- BeZnSe2 (space group #31): ML-r2SCAN+rVV10 m_h* 0.59 m0
- Cs8CuMo3O15 (space group #2): ML-r2SCAN+U m_h* 20.9 m0
- Sc2Tl3Ga15O30 (space group Pna21): ML-r2SCAN m_h* 9.6 m0
- C10H14CrN2NaO8 (space group #15): ML-r2SCAN+rVV10 m_h* 20.3 m0
- PtTaF7 (space group #11): ML-r2SCAN+rVV10 m_h* 7.0 m0
- Rb2CuI (space group P3m1): ML-r2SCAN+rVV10 m_h* 7.4 m0
- YCdInS4 (space group Imma): ML-r2SCAN m_h* 1.07 m0
- La2Lu2InBiO9 (space group #60): ML-r2SCAN m_h* 2.55 m0
- GaP2W3Se6S7 (space group #156): ML-r2SCAN+rVV10 m_h* 2.47 m0
- C8H12CdN8O4 (space group #14): ML-r2SCAN+rVV10 m_h* 8.0 m0
- La3N2Cl3 (space group #136): ML-r2SCAN+rVV10 m_h* 2.10 m0
- Fr2NiC2 (space group #63): ML-r2SCAN+rVV10 m_h* 1.14 m0
- ordered Mg4.5Zn1.5MnS5 (space group #186): ML-r2SCAN m_h* 1.96 m0
- Pd2ZrO6 (space group P-31m): ML-r2SCAN m_h* 3.3 m0
- CoSO3·5H2O (space group P1): ML-r2SCAN+rVV10 m_h* 17.2 m0
- ordered Sr0.75Ca0.25Se (space group #65): ML-r2SCAN+rVV10 m_h* 0.79 m0
- Sr3PbO4 (space group Pm-3m): ML-HSE06 with spin-orbit coupling where it matters, averaged at 300 K, over all directions average hole effective mass (HSE06) 0.176 m0
- C4H3RbN2O2S (space group #13): ML-r2SCAN+rVV10 m_h* 6.6 m0
- ordered Y2Mg0.5Zn0.5VO6 (space group #1): ML-r2SCAN+U m_h* 12.5 m0
- NaSbF6 (space group #87): ML-r2SCAN m_h* 17.6 m0
- LaPO4 (space group #141): ML-r2SCAN m_h* 2.95 m0
- Sr2InGaSe5 (space group Cmc21): ML-r2SCAN+rVV10 m_h* 1.25 m0
- Be2GeON2 (space group #156): ML-r2SCAN m_h* 1.15 m0
- Na3SeF (space group Pm-3m): ML-r2SCAN m_h* 1.39 m0